ML estimates for real and hypothetical materials (not simulated directly).

W(110)/Sr-terminated orthorhombic perovskite-structured SrSnO3(010) stack by ML-r²SCAN+rVV10 with HSE06 band edges → electron barrier height -0.17 eV
Cr(110)/rhombohedral oxyfluoride-structured YOF(0001) stack by ML-r²SCAN+rVV10 with HSE06 band edges → electron barrier height 2.37 eV